Approximate values from a learned model for known or invented materials (not calculations):

- TaAl4Fe4Ni2W in C2: ML-r2SCAN meta-GGA electrical resistivity times electron mean free path (ρ·λ) for transport along the best axis 25.2 ×10⁻¹⁶ Ω m²
- IrAsP in P21/c, (100) surface: ML-r2SCAN meta-GGA predicted E_g,surf 0.16 eV
- SiC in P63mc, point defect N_{C}, in the growth that favours it most: ML-r2SCAN with HSE06 band edges (remark: further charges may be stable) defect formation energy at the valence band maximum (q = +2) -0.94 eV
- Fe2Eu2LiN3 in C2/c: ML-r2SCAN meta-GGA electrical resistivity times electron MFP 201 ×10⁻¹⁶ Ω m²